Task: estimate the ML-r2SCAN+rVV10 result for a-Pb<sub>0.93</sub>Te<sub>0.07</sub>O<sub>x</sub> (remark: a learned potential made the glass).
Answer: mass per unit volume 7.89 g/cc

Task: estimate the ML-r2SCAN+rVV10 result for a-Ba<sub>0.56</sub>Zr<sub>0.25</sub>Al<sub>0.19</sub>O<sub>x</sub> (remark: a learned potential made the glass).
Answer: mass per unit volume 5.04 g/cc

Task: estimate the ML-r2SCAN+rVV10 result for a-As<sub>0.52</sub>Se<sub>0.21</sub>Ge<sub>0.15</sub>Si<sub>0.12</sub> (remark: a learned potential made the glass).
Answer: mass per unit volume 4.42 g/cc

Q: What does ML-r2SCAN+rVV10 give for amorphous aluminum boron lanthanum oxynitride (Al<sub>0.72</sub>B<sub>0.16</sub>La<sub>0.12</sub>O<sub>0.719</sub>N<sub>0.521</sub>) (remark: a learned potential made the glass)?
A: The mass per unit volume is 3.55 g/cc.

Task: estimate the ML-r2SCAN+rVV10 result for amorphous Si64K23B10Li3 oxide (remark: a learned potential made the glass).
Answer: mass per unit volume 2.19 g/cc

Task: estimate the ML-r2SCAN result for Zr<sub>0.44</sub>Ni<sub>0.3</sub>Au<sub>0.17</sub>Si<sub>0.09</sub> metallic glass (remark: a learned potential made the glass).
Answer: mass per unit volume 8.97 g/cc

Q: What does ML-r2SCAN+rVV10 give for amorphous Si50Hf37B13 oxide (remark: a learned potential made the glass)?
A: The mass per unit volume is 4.62 g/cc.

Task: estimate the ML-r2SCAN+rVV10 result for amorphous Sb35Ge10S40Se15 (remark: a learned potential made the glass).
Answer: mass per unit volume 4.31 g/cc

Task: estimate the ML-r2SCAN result for Fe<sub>0.67</sub>P<sub>0.2</sub>B<sub>0.07</sub>Ta<sub>0.06</sub> metallic glass (remark: a learned potential made the glass).
Answer: mass per unit volume 7.84 g/cc

Task: estimate the ML-r2SCAN+rVV10 result for a-Ga<sub>0.86</sub>Ba<sub>0.14</sub>O<sub>x</sub> (remark: a learned potential made the glass).
Answer: mass per unit volume 5.16 g/cc

Task: estimate the ML-r2SCAN result for Co<sub>0.49</sub>B<sub>0.29</sub>Fe<sub>0.14</sub>C<sub>0.08</sub> metallic glass (remark: a learned potential made the glass).
Answer: mass per unit volume 7.63 g/cc

Q: What does ML-r2SCAN+rVV10 give for a-BiAlLaO<sub>x</sub> (Bi:Al:La = 40:40:20) (remark: a learned potential made the glass)?
A: The mass per unit volume is 6.32 g/cc.

Q: What does ML-r2SCAN+rVV10 give for a-Sn<sub>0.8</sub>Nb<sub>0.11</sub>Ga<sub>0.09</sub>O<sub>x</sub> (remark: a learned potential made the glass)?
A: The mass per unit volume is 6.26 g/cc.

Task: estimate the ML-r2SCAN+rVV10 result for a-Te<sub>0.88</sub>Se<sub>0.09</sub>Ge<sub>0.03</sub> (remark: a learned potential made the glass).
Answer: mass per unit volume 5.62 g/cc

Task: estimate the ML-r2SCAN+rVV10 result for amorphous Si61Zn32Zr7 oxide (remark: a learned potential made the glass).
Answer: mass per unit volume 3.21 g/cc

Task: estimate the ML-r2SCAN+rVV10 result for amorphous B71Zr16Al11Si2 oxynitride with 38% N (remark: a learned potential made the glass).
Answer: mass per unit volume 2.84 g/cc

Task: estimate the ML-r2SCAN+rVV10 result for a-Zn<sub>0.76</sub>B<sub>0.14</sub>Al<sub>0.1</sub>O<sub>x</sub> (remark: a learned potential made the glass).
Answer: mass per unit volume 4.80 g/cc

Q: What does ML-r2SCAN+rVV10 give for a-Si<sub>0.54</sub>P<sub>0.46</sub>O<sub>x</sub> (remark: a learned potential made the glass)?
A: The mass per unit volume is 2.38 g/cc.

Q: What does ML-r2SCAN+rVV10 give for a-Ca<sub>0.42</sub>Sb<sub>0.33</sub>S<sub>0.25</sub> (remark: a learned potential made the glass)?
A: The mass per unit volume is 4.07 g/cc.

Q: What does ML-r2SCAN+rVV10 give for a-Ba<sub>0.51</sub>Nb<sub>0.49</sub>O<sub>x</sub> (remark: a learned potential made the glass)?
A: The mass per unit volume is 4.94 g/cc.

Task: estimate the ML-r2SCAN+rVV10 result for a-Al<sub>0.48</sub>Sc<sub>0.28</sub>Zn<sub>0.24</sub>O<sub>x</sub> (remark: a learned potential made the glass).
Answer: mass per unit volume 3.79 g/cc

Task: estimate the ML-r2SCAN+rVV10 result for a-Zr<sub>0.9</sub>Bi<sub>0.1</sub>O<sub>x</sub> (remark: a learned potential made the glass).
Answer: mass per unit volume 5.89 g/cc

Q: What does ML-r2SCAN+rVV10 give for a-Nb<sub>0.7</sub>Ge<sub>0.16</sub>Ti<sub>0.14</sub>O<sub>x</sub> (remark: a learned potential made the glass)?
A: The mass per unit volume is 4.11 g/cc.

Q: What does ML-r2SCAN+rVV10 give for a-La<sub>0.42</sub>Si<sub>0.33</sub>Hf<sub>0.25</sub>O<sub>x</sub> (remark: a learned potential made the glass)?
A: The mass per unit volume is 5.89 g/cc.